{"compound": "CuHgAlTe3", "space_group": "Cm", "method": "ML-r2SCAN+rVV10", "Tr(κL)/3 of the isotopically pure material at room temperature (BTE, r2SCAN functional) [W m⁻¹ K⁻¹]": 2.07}
{"compound": "La2TiO5", "space_group": "Pnma", "system": "temperature: 300", "method": "ML-r2SCAN", "Tr(κL)/3 of the isotopically pure material at room temperature (BTE, r2SCAN functional) [W m⁻¹ K⁻¹]": 2.77}
{"compound": "KGaIn2SnAs4", "space_group": "R3m", "method": "ML-r2SCAN+rVV10", "Tr(κL)/3 of the isotopically pure material at room temperature (BTE, r2SCAN functional) [W m⁻¹ K⁻¹]": 4.5}
{"compound": "GaRhS", "space_group": "P2_13", "system": "temperature: 300", "method": "ML-r2SCAN+rVV10", "Tr(κL)/3 of the isotopically pure material at room temperature (BTE, r2SCAN functional) [W m⁻¹ K⁻¹]": 11.4}
{"compound": "La4GeSe5O10", "space_group": "P1", "system": "temperature: 300 K", "method": "ML-r2SCAN+U", "monoisotopic lattice thermal conductivity [W m⁻¹ K⁻¹]": 1.27}
{"compound": "Ag2MgGeTe4", "space_group": "Pc", "system": "temperature: 300", "method": "ML-r2SCAN", "Tr(κL)/3 of the isotopically pure material at room temperature (BTE, r2SCAN functional) [W m⁻¹ K⁻¹]": 0.75}
{"compound": "Mg2AgHgCdV3O12", "space_group": "Ibca", "system": "temperature: 300", "method": "ML-r2SCAN", "Tr(κL)/3 of the isotopically pure material at room temperature (BTE, r2SCAN functional) [W m⁻¹ K⁻¹]": 1.28}
{"compound": "InBiN2", "space_group": "Pna21", "method": "ML-r2SCAN", "Tr(κL)/3 of the isotopically pure material at room temperature (BTE, r2SCAN functional) [W m⁻¹ K⁻¹]": 7.6}
{"compound": "Lu2MgS4", "space_group": "Pnma", "method": "ML-r2SCAN", "Tr(κL)/3 of the isotopically pure material at room temperature (BTE, r2SCAN functional) [W m⁻¹ K⁻¹]": 4.4}
{"compound": "Pb3C2I5Cl5", "space_group": "P4/nmm", "method": "ML-r2SCAN+rVV10", "Tr(κL)/3 of the isotopically pure material at room temperature (BTE, r2SCAN functional) [W m⁻¹ K⁻¹]": 0.38}
{"compound": "Nd6MoO12", "space_group": "R-3", "system": "temperature: 300 K", "method": "ML-r2SCAN", "monoisotopic lattice thermal conductivity [W m⁻¹ K⁻¹]": 3.3}
{"compound": "K2ZnSn", "space_group": "Cmcm", "system": "temperature: 300", "method": "ML-r2SCAN", "Tr(κL)/3 of the isotopically pure material at room temperature (BTE, r2SCAN functional) [W m⁻¹ K⁻¹]": 0.89}
{"compound": "C13H18N2O5", "space_group": "P2_1", "method": "ML-r2SCAN", "Tr(κL)/3 of the isotopically pure material at room temperature (BTE, r2SCAN functional) [W m⁻¹ K⁻¹]": 1.22}
{"compound": "NaScSi", "space_group": "R-3m", "system": "temperature: 300", "method": "ML-r2SCAN+rVV10", "Tr(κL)/3 of the isotopically pure material at room temperature (BTE, r2SCAN functional) [W m⁻¹ K⁻¹]": 5.0}
{"compound": "NaLiBe4Cd4As6", "space_group": "I-4", "system": "temperature: 300", "method": "ML-r2SCAN", "Tr(κL)/3 of the isotopically pure material at room temperature (BTE, r2SCAN functional) [W m⁻¹ K⁻¹]": 1.87}
{"compound": "K2AcScTe4", "space_group": "C2/m", "method": "ML-r2SCAN+rVV10", "Tr(κL)/3 of the isotopically pure material at room temperature (BTE, r2SCAN functional) [W m⁻¹ K⁻¹]": 1.50}